Calculated results with some random noise added

compound, symmetry, case, functional, remark, result
θ-Al2O3, -, "vacancy-mediated Si diffusion on the Al sublattice, q=-2", approximate HSE06, -, migration barrier (along [0 1 0]) 3.36 eV
wurtzite GaN, P63mc, Al on Ga's site next to As on N's site, approximate HSE06, -, binding energy (positive if they attract) (between neutral defects) -0.32 eV
zinc-blende AsGa, -, defect pair of an In substitutional on Ga and As on the Ga site (In_Ga–As_Ga), approximate HSE06, -, transition level above valence band (+2/+1) 0.61 eV
c-Si, -, defect pair of the C interstitial and substitutional Bi (C_i–Bi_Si), approximate HSE06, -, binding energy (positive if they attract) (Bi_Si(+1) + C_i(0) → Bi_Si–C_i(+1)) 0.69 eV
monoclinic O2Zr, -, defect pair of a La substitutional on Zr and a F substitutional on O (La_Zr–F_O), approximate HSE06, -, binding energy (positive if they attract) (between neutral defects) 4.9 eV
wurtzite AlN, -, "vacancy-mediated La diffusion on the Al sublattice, q=-3", approximate HSE06, -, migration barrier (within the (0 0 1) plane) 3.41 eV
HfO2, Pca21, Zr on Hf's site next to interstitial H, approximate HSE06, -, binding energy (positive if they attract) (Fermi level at the conduction band's bottom) -0.37 eV
3C-CSi, -, "Sn hopping between interstitial positions, q=+2", approximate HSE06, "The final single points moved r2SCAN's barrier by +0.29 eV, so it depends on the k-points, or on which electronic state a run finds; In r2SCAN another form that isn't compact lies up to 0.3 eV below the one that the barrier counts from; At the lowest form or the saddle a carrier is only weakly bound, and spreads over much of the supercell; At the highest saddle the closed shell isn't the lowest electronic state", migration barrier (in all three dimensions) 4.32 eV
BN, P63/mmc, "Si migration by the interstitial mechanism, hexagonal, charge +2", approximate r2SCAN, -, migration barrier (within the (0 0 1) plane) 0.6 eV
C-type O3Y2, -, defect pair of the H interstitial and a Ge substitutional on Y (H_i–Ge_Y), approximate HSE06, -, transition level above valence band (+2/0) 3.46 eV
cubic GaSb, -, defect pair of a missing Ga atom and a Te substitutional on Sb (V_Ga–Te_Sb), approximate HSE06, -, binding energy (positive if they attract) (Te_Sb(+1) + v_Ga(-3) → Te_Sb–v_Ga(-2)) 1.42 eV
cubic C, Fd-3m, defect pair of substitutional P and substitutional As (P_C–As_C), approximate HSE06, As_C–P_C(0) has rearranged away from the named sites; the host may rearrange around As_C–P_C(0); As_C–P_C(-1) has rearranged away from the named sites; the host may rearrange around As_C–P_C(-1), transition level above valence band (0/-1) 4.34 eV